β-Ga$_{0.75}$Al$_{1.25}$O$_{3}$/β-Ga$_{1.5}$Al$_{0.5}$O$_{3}$ interface, coherently strained to (010)-oriented β-Al$_{0.25}$In$_{0.25}$Ga$_{1.5}$O$_{3}$ | an ML model of a dielectric-dependent hybrid + spin-orbit coupling (remark: this method failed a lab check) | conduction band offset E$_{c}$(second layer) − E$_{c}$(first layer) -0.80 eV
Zn3Sn (Pmmn) | ML-r2SCAN | orientation-averaged linear expansion coefficient α(300 K) 25.2 10⁻⁶/K
Ag1 Nb1 Pt1 Sr1 (Pmmm) | ML-r2SCAN | plasma energy ħω_p 4.28 eV
Hf1 O5 Te1 (C2/c) | ML-r2SCAN (remark: without LO-TO splitting) | highest Γ-point phonon frequency 868 cm⁻¹
Ga/InP(001) interface | ML-r2SCAN | interfacial energy σ 0.39 J/m2
O7 P2 Th1 (P2$_{1}$), (100) face, from the bulk band edges | ML-HSE06 | ionization potential (IP) 9.66 eV
Co4 Er4 Fe7 Ge2 Nb6 (P3m1), (11-21) face | ML-r2SCAN | electron work function 3.68 eV
Cs1 Hg1 Sc1 Te4 Tl2 (R3m) | ML-HSE06 | predicted band gap 0.96 eV